A fitted model's guesses for materials that may not exist (not first-principles results)

ML-r²SCAN gives the Yb₃Ge₅/AlGaAs₂(110) interface an interface energy of 0.1 J/m².